Estimates, from a fitted model

ML-estimated highest phonon frequency [cm⁻¹]
GeTeAu 189
SbBr5 270
Mn2AsH3O6 2215
Ba3AlO 186
Rh2(SeO4)3 913
LiPO2 1056
K7Te3Br19 207
Be0.57Zn0.43S [F-43m, No. 216] 570
Fe1.8Tl0.2N0.658C0.262 812
CoNi2SbO6 686
Tl2NiSnS4 368
CrFeP0.75As0.25 448
Lu1.9Er0.1SiO5 1020
KMnAsO4 895
PdBr4 280
La2In2Si 257
RbNa2Al17 382
BeAl1.9718La0.0199Cr0.0067Fe0.0016O4 921
Rb2Na2LuFeF9 521
Bi0.98Sb0.02 104
YbMgPd4 261
H2C21O4 3026
KCaF3 376
CaIr0.92Pt0.08O3 677
Cd4Si2Sn5Sb8As2 345
CaWF6 662
Ca0.23Nd1.77CoS4 369
Li2SeS3 441
SiV2O5 989
Sr6Mn3HgMo3O19 785
TaGdTe2 185
Ca2P2S5 542